Machine-learning estimates, not calculations

thorium monotelluride (110) on thulium(0001) was studied in ML-r²SCAN+rVV10, where its work of separation equals 2.03 J/m². Within ML-r²SCAN+rVV10, Fm-3m ThP(100) on Pm-3m NdZn(100) is found to have a work of separation of 1.8 J/m². Within ML-r²SCAN+rVV10, platinum dioxide (110) on indium antimonide (100) is found to have a work of separation of 1.9 J/m². P63/mmc Zr(0001) on R32 Ni3S2(10-11) was studied in ML-r²SCAN+rVV10, where its work of separation equals 3.6 J/m². Within ML-r²SCAN+rVV10, VIr3(111) on TaIr3(111) is found to have a work of separation of 6.47 J/m². Within ML-r²SCAN+rVV10, C2/m CoGe(001) on P63/mmc Ti3AlC2(0001) is found to have a work of separation of 4.24 J/m². PdCoO2(01-12) on InGaAs2(112) [zincblende (110)] was studied in ML-r²SCAN+rVV10 (remark: this method failed a lab check: work of separation), where its work of separation equals 1.42 J/m². titanium aluminide (101) on BaMg2Sb2(0001) was studied in ML-r²SCAN+rVV10 (remark: this method failed a lab check: work of separation), where its work of separation equals 1.41 J/m². Within ML-r²SCAN+rVV10, MnGa(001) on indium(101) is found to have a work of separation of 2.39 J/m². Within ML-r²SCAN+rVV10, MgCu2(110) on BaNb7O9(001) is found to have a work of separation of 1.54 J/m². Within ML-r²SCAN+rVV10, RbLaS2(10-11) on antimony telluride (0001) is found to have a work of separation of 0.25 J/m². Cu3Sn(001) on BaMoO3(110) was studied in ML-r²SCAN+rVV10, where its work of separation equals 0.76 J/m². R-3m Sb(0001) on P-6m2 TaN(10-11) was studied in ML-r²SCAN+rVV10, where its work of separation equals 2.63 J/m². Within ML-r²SCAN+rVV10, Y3Ge5(011) on potassium magnesium fluoride (100) (remark: this method failed a lab check: work of separation) is found to have a work of separation of 0.92 J/m². Within ML-r²SCAN+rVV10, gold(111) in contact with ζ-Fe2N-type dimolybdenum carbide (111) (remark: this method has passed no lab check, and failed one on pairs that react) is found to have a work of separation of 2.79 J/m². Zr2Se(100) on cadmium cyanamide (01-12) was studied in ML-r²SCAN+rVV10 (remark: this method failed a lab check: work of separation), where its work of separation equals 1.01 J/m². scandium monogermanide (001) on BaNb4O6(100) was studied in ML-r²SCAN+rVV10, where its work of separation equals 2.1 J/m². Within ML-r²SCAN+rVV10, gold(100) on neodymium monoselenide (100) is found to have a work of separation of 1.99 J/m². aluminum(001) in contact with alumina(11−20) (corundum type) was studied in ML-r²SCAN+rVV10 (remark: this method failed a lab check: a work of adhesion's change between two substrates), where its work of separation equals 1.28 J/m². Within ML-r²SCAN+rVV10, boron subarsenide (01-12) on cubic hafnium oxide (111) is found to have a work of separation of 1.88 J/m². zirconium disilicide (001) on disilicon dinitride oxide (100) was studied in ML-r²SCAN+rVV10 (remark: this method failed a lab check: work of separation), where its work of separation equals 2.63 J/m². gold(110) on monoclinic bismuth vanadate (010) was studied in ML-r²SCAN+rVV10 (remark: this method failed a lab check: work of separation), where its work of separation equals 0.71 J/m². P42/n Zr3Ge(100) on P63/mmc Hf(10-11) was studied in ML-r²SCAN+rVV10, where its work of separation equals 3.42 J/m². Within ML-r²SCAN+rVV10, tetragonal molybdenum dioxide (100) on VTc(110) is found to have a work of separation of 3.45 J/m². hexagonal lanthanum(0001) on Ba2TiSi2O8(100) was studied in ML-r²SCAN+rVV10 (remark: this method failed a lab check: work of separation), where its work of separation equals 1.33 J/m². Within ML-r²SCAN+rVV10, yttrium tantalate (001) on zirconium trisulfide (001) is found to have a work of separation of 0.28 J/m². Within ML-r²SCAN+rVV10, Fm-3m Fe3Al(110) on P-43m Cu3TaSe4(110) (remark: this method failed a lab check: work of separation) is found to have a work of separation of 1.43 J/m². cadmium(0001) in contact with lithium metasilicate-type lithium metasilicate (100) was studied in ML-r²SCAN+rVV10 (remark: this method failed a lab check: a work of adhesion's change between two substrates), where its work of separation equals 0.3 J/m². iridium(110) on Zr3AlN(001) was studied in ML-r²SCAN+rVV10, where its work of separation equals 5.51 J/m². Within ML-r²SCAN+rVV10, HfMo2(110) on indium fluoride (10-14) (remark: this method failed a lab check: work of separation) is found to have a work of separation of 3.25 J/m². Within ML-r²SCAN+rVV10, potassium antimonide (0001) on iron diarsenide (001) is found to have a work of separation of 0.82 J/m². Within ML-r²SCAN+rVV10, cubic tantalum nitride (100) on tetracalcium trialuminate (100) (remark: this method failed a lab check: work of separation) is found to have a work of separation of 1.97 J/m².